Estimates, from a fitted model

For each compound: ML-estimated band gap [eV]; ML-estimated thermal conductivity [W/(cm K)]
Li5IO6 | 4.16, 0.0268
BaSnAu2O4 | 2.18, 0.0234
Cu2CdSn0.9Ge0.1Se4 | 0.96, 0.0252
BiS4Sn2 (P4/nnc) | 1.03, 0.0089
tetragonal CsPd2Br5 (I4/mcm, tetragonal) | 1.74, 0.0084
Ag3C6N7RhSm | 3.81, 0.0127
LaSe0.17S1.83 | 2.33, 0.0126
RbBa(BO2)3 | 5.39, 0.0201
Hg3PS4Cl | 2.64, 0.00482
Cs2VKSe4 | 1.83, 0.0059
K7Ga3S8 | 3.46, 0.0125
Eu4Y2CuO10 | 2.51, 0.0366
Sr2Ni0.15Zn0.85TeO6 | 4.10, 0.0224
tetragonal CeTeBr (P4/nmm, tetragonal) | 1.82, 0.0114
SrZnV2O7 | 2.71, 0.0165
Ba2La4Mn2Ti7O24 | 2.36, 0.0171
Hf0.08Sn0.95Te | 0.27, 0.0173
Re2Bi4O13 | 2.22, 0.0181
GaSe0.9S0.1 | 2.13, 0.090
OPSb | 1.79, 0.051
Li2.88Ag0.12PS4 | 3.40, 0.0189
Rb0.1Cs0.9BaAsS4 | 2.92, 0.0080
CaFeSF | 1.78, 0.0280
RbSc5Se8 | 1.35, 0.0192
ScNa0.57Li0.43S2 | 2.99, 0.0322
orthorhombic Na3In2Cu3N7 (Pbcn, orthorhombic) | 1.35, 0.0397
CaMgBiF | 1.07, 0.0228
Zr0.2Ti0.8Se2 | 0.11, 0.0265
C22H22Br2O2S2 | 2.26, 0.0222
Ga1.8In0.2Se3 | 2.27, 0.0133
Ca2VTe6Co | 0.16, 0.0076
Al1.17Ga0.83O3 | 6.62, 0.101